Machine-learning estimates, not calculations

With ML-predicted r2SCAN+rVV10, we obtain for P63/mcm Ta5N6(0001) on I4/mcm Hf2Ge(112) a W_sep of 3.76 J/m2.
With ML-predicted r2SCAN+rVV10, we obtain for the ScSb(100) (Fm-3m)/Nb5Te4(100) (I4/m) interface a W_sep of 0.24 J/m2.
With ML-predicted r2SCAN+rVV10, we obtain for P63/mmc Pt2Si3(10-10) on I4/mmm SnF4(001) (remark: this method failed a lab check: work of separation) a W_sep of 1.18 J/m2.
With ML-predicted r2SCAN+rVV10, we obtain for the Ca4Sb2O(001) (I4/mmm)/LiH(100) (Fm-3m) interface a W_sep of 0.38 J/m2.
Calculations on the SrHg(110) (Pm-3m)/LaRu2(100) (Fd-3m) interface with ML-predicted r2SCAN+rVV10 yield a W_sep of 1.89 J/m2.
Calculations on the TiB2(10-11) (P6/mmm)/PdAs2(110) (Pa-3) interface with ML-predicted r2SCAN+rVV10 yield a W_sep of 2.33 J/m2.
Calculations on Pm-3m CuAu3(100) on Fm-3m PbS(100) with ML-predicted r2SCAN+rVV10 (remark: this method failed a lab check: work of separation) yield a W_sep of 1.21 J/m2.
Calculations on the CoGe(001) (C2/m)/Ba2CaWO6(110) (I4/m) interface with ML-predicted r2SCAN+rVV10 (remark: this method failed a lab check: work of separation) yield a W_sep of 1.7 J/m2.
With ML-predicted r2SCAN+rVV10, we obtain for Cmcm BaPd(010) on I41md TaAs(101) a W_sep of 1.69 J/m2.
Calculations on the VNi3(001) (I4/mmm)/ZrGe(001) (Pnma) interface with ML-predicted r2SCAN+rVV10 yield a W_sep of 3.41 J/m2.
Calculations on the HgCdTe2(100) (P-4m2) [zincblende (110)]/BaSnO3(110) (Pm-3m) interface with ML-predicted r2SCAN+rVV10 yield a W_sep of 0.63 J/m2.
Calculations on the CoGe(001) (C2/m)/HfMo2(100) (Fd-3m) interface with ML-predicted r2SCAN+rVV10 yield a W_sep of 4.91 J/m2.
Calculations on the Mo2GaC(0001) (P6_3/mmc)/V2O5(001) (P2_1/m) interface with ML-predicted r2SCAN+rVV10 (remark: this method failed a lab check: work of separation) yield a W_sep of 2.35 J/m2.
With ML-predicted r2SCAN+rVV10, we obtain for the AuZn(100) (Pm-3m)/NbN(10-10) (P-6m2) interface a W_sep of 1.92 J/m2.
With ML-predicted r2SCAN+rVV10, we obtain for the PtTe(0001) (R-3m)/TiSi2(010) (Cmcm) interface a W_sep of 1.75 J/m2.
Calculations on the TiGa3(001) (I4/mmm)/MnIr(101) (P4/mmm) interface with ML-predicted r2SCAN+rVV10 yield a W_sep of 3.86 J/m2.
With ML-predicted r2SCAN+rVV10, we obtain for the MoS2(0001) (P6_3/mmc)/Ca2SnO4(010) (Pbam) interface a W_sep of 0.57 J/m2.
Calculations on the TiAl(101) (P4/mmm)/MgAl2Se4(0001) (R-3m) interface with ML-predicted r2SCAN+rVV10 (remark: this method failed a lab check: work of separation) yield a W_sep of 0.47 J/m2.
With ML-predicted r2SCAN+rVV10, we obtain for the CoGa(110) (Pm-3m)/Cu3TaSe4(110) (P-43m) interface (remark: this method failed a lab check: work of separation) a W_sep of 1.01 J/m2.
Calculations on the Hf5Al3N(10-11) (P6_3/mcm)/Ir(111) (Fm-3m) interface with ML-predicted r2SCAN+rVV10 yield a W_sep of 4.8 J/m2.
Calculations on Fm-3m Ir(100) on Fd-3m Si(110) with ML-predicted r2SCAN+rVV10 (remark: this method failed a lab check: work of separation) yield a W_sep of 5.87 J/m2.
With ML-predicted r2SCAN+rVV10, we obtain for the MnTiO3(10-14) (R-3)/NaNO3(10-14) (R-3c) interface a W_sep of 0.91 J/m2.
Calculations on Pt3Sn(111)/N-terminated Ti3AlN(001) with ML-predicted r2SCAN+rVV10 (remark: this method has passed no lab check, and failed one on pairs that react) yield a W_sep of 3.38 J/m2.
Calculations on the RuAl(110) (Pm-3m)/CdSe(110) (F-43m) interface with ML-predicted r2SCAN+rVV10 (remark: this method failed a lab check: work of separation) yield a W_sep of 1.76 J/m2.